Approximate values: calculated results with some random noise added.

Turning to Cd on Ga's site next to a vacancy of Ga in wurtzite GaN (P63mc) (remark: Cd_Ga–v_Ga(+1) can rearrange into a lower defect; the host may rearrange around Cd_Ga–v_Ga(+1); Cd_Ga–v_Ga(0) can rearrange into a lower defect; the host may rearrange around Cd_Ga–v_Ga(0); Cd_Ga–v_Ga can rearrange into a lower defect), the approximate r2SCAN (0/+) donor level above the valence band amounts to about 0.45 eV.
At the approximate PBE0 level, the (4−/2−) transition level above the valence band for a defect pair of a tin atom occupying a hafnium lattice site and interstitial oxygen in monoclinic HfO₂ (P2₁/c) (remark: the host may rearrange around Sn_Hf–O_i(-4)) is about 5.4 eV.
The predicted (2−/−) double acceptor level above the valence band for Ca on Al's site next to Ca on Al's site in alpha-Al2O3 (R-3c), using approximate HSE06, is about 1.7 eV.
Our approximate PBE0 estimate of the (0/+) donor level above the valence band for a defect pair of a tungsten atom occupying a hafnium lattice site and hydrogen in an interstitial position in monoclinic HfO₂ (P2₁/c) is about 4.2 eV.
With approximate r2SCAN, the (2−/0) transition level above the valence band for a defect pair of an oxygen atom occupying a nitrogen lattice site and interstitial nitrogen in wurtzite AlN (remark: O_N–N_i(-2) has rearranged away from the named sites) is about 2.20 eV.
For the (0/2+) transition level above the valence band for a defect pair of a sulfur atom occupying an arsenic lattice site and a selenium atom occupying an arsenic lattice site in cubic GaAs (remark: the host may rearrange around S_As–Se_As(0)), the approximate r2SCAN value is about 1.5 eV.
With approximate r2SCAN, the (−/+) transition level above the valence band for a defect pair of a calcium atom occupying a gallium lattice site and a calcium atom occupying a gallium lattice site in alpha-GaN (remark: the host may rearrange around Ca_Ga–Ca_Ga(+1)) is -0.19 eV.
System: a defect pair of a silicon atom occupying a gallium lattice site and a titanium atom occupying a gallium lattice site in monoclinic Ga₂O₃; functional: approximate r2SCAN; (+/2+) double donor level above the valence band: 3.3 eV.
Note on a vacant magnesium site in B1 MgO: (+/2+) double donor level above the valence band with approximate HSE06 is -0.29 eV.
The approximate PBE0 result for the (+/2+) double donor level above the valence band of Hf on Al's site next to Ti on Al's site in wurtzite AlN (P63mc) is 3.53 eV.
The table lists the approximate HSE06 (4−/2−) transition level above the valence band for a defect pair of a carbon atom occupying an oxygen lattice site and a strontium atom occupying a zirconium lattice site in m-ZrO₂ as about 3.73 eV.
Next is a defect pair of an aluminum atom occupying a silicon lattice site and a titanium atom occupying a hafnium lattice site in HfSiO₄ (I4₁/amd), where approximate r2SCAN puts the (2−/−) double acceptor level above the valence band at about 3.60 eV.
Approximate HSE06 predicts the (−/0) acceptor level above the valence band for Sc on Hf's site next to Si on Hf's site in HfO2 (Pca21) to be 1.3 eV.
